The numbers that follow are not calculations or measurements: all are machine-learned estimates of what the specified method would give. Some random noise has been added.

ML-estimated r2SCAN | an interface between Ni3Sb and Si(001) containing an extra C atom between lattice sites (remark: an idealized interface) | segregation energy (negative when the best interface site is more stable than a site inside the semiconductor) | about -2.14 eV
According to ML-estimated HSE06, the interstitial trapping energy for a vacancy decorated with one As on adjacent substitutional sites in Ge after capturing the Al interstitial (remark: all defects neutral) equals 5.3 eV.
If you need the pairing energy (isolated neutral defects minus neutral pair, positive if bound) for substitutional F on the Ge site adjacent to Sr occupying one Ge site in Ge, ML-estimated HSE06 gives 3.2 eV.
For an interstitial Ti atom at the interface between Hf (hcp) and Ge(001) (remark: an idealized interface), the bulk-to-interface segregation energy expected from ML-estimated r2SCAN is -3.4 eV.
